At the ML-DFT (r2SCAN) level, CrSi (space group Cmcm, #63) shows a 12 component of the elastic stiffness tensor in Voigt notation of 70 GPa.
At the ML-DFT (r2SCAN) level, Sc₁₁TiGa₂Pd₄Pt₉ (space group P4/mmm, #123) shows a 12 component of the elastic stiffness tensor in Voigt notation of 121 GPa.
According to ML-r²SCAN+rVV10, Ca2BiAs2 (space group Immm) has a 12 component of the elastic stiffness tensor in Voigt notation of 35 GPa.
According to ML-DFT (r2SCAN), Ti₄PbC₃ (space group P6₃/mmc, #194) has a 12 component of the elastic stiffness tensor in Voigt notation of 97 GPa.
At the ML-DFT (r2SCAN) level, Y5RhZn4 (space group P4/mmm) shows a 12 component of the elastic stiffness tensor in Voigt notation of 55 GPa.
According to ML-DFT (r2SCAN), SrGaRhO₄ (space group R3, #146) has a 12 component of the elastic stiffness tensor in Voigt notation of 122 GPa.
According to ML-r²SCAN+U, MgAlCrO₄ (space group Imm2, #44) has a 12 component of the elastic stiffness tensor in Voigt notation of 96 GPa.
According to ML-r²SCAN+U, Ca₁₄ZnNiO₁₆ (space group Pmmm, #47) has a 12 component of the elastic stiffness tensor in Voigt notation of 69 GPa.
According to ML-DFT (r2SCAN), La2MoMn3 (space group C2/m) has a 12 component of the elastic stiffness tensor in Voigt notation of 36 GPa.
According to ML-DFT (r2SCAN), Sr3Nb2O8 (space group R-3m) has a 12 component of the elastic stiffness tensor in Voigt notation of 60 GPa.
At the ML-r²SCAN+rVV10 level, HgLa₅S₆ (space group P-31m, #162) shows a 12 component of the elastic stiffness tensor in Voigt notation of 41 GPa.
According to ML-DFT (r2SCAN), Co₂WAl (space group P4/mmm, #123) has a 12 component of the elastic stiffness tensor in Voigt notation of 83 GPa.
At the ML-DFT (r2SCAN) level, Gd2PtGa6Cu4 (space group R-3m) shows a 12 component of the elastic stiffness tensor in Voigt notation of 77 GPa.
According to ML-DFT (r2SCAN), BaZn₃Al₂ (space group Cmcm, #63) has a 12 component of the elastic stiffness tensor in Voigt notation of 38 GPa.
According to ML-DFT (r2SCAN), CoNb₃Fe₈ (space group R3m, #160) has a 12 component of the elastic stiffness tensor in Voigt notation of 112 GPa.
According to ML-DFT (r2SCAN), Ta2KMn(CN)6 (space group P21/c) has a 12 component of the elastic stiffness tensor in Voigt notation of 32 GPa.